Machine-learning estimates, not calculations

## 4H-silicon carbide, vanadium incorporated on the Si sublattice neighboring Ca incorporated on the C sublattice
ML-HSE06 results
remark: shallow levels aren't counted
ε(0/1+) − E$_{v}$: 1.24 eV

## cubic CaF2, defect pair of sulfur substituting for fluorine and vanadium in an interstitial position
estimated HSE06 results
remark: shallow levels aren't counted
transition level ε(5+/6+) measured from the VBM: 0.3 eV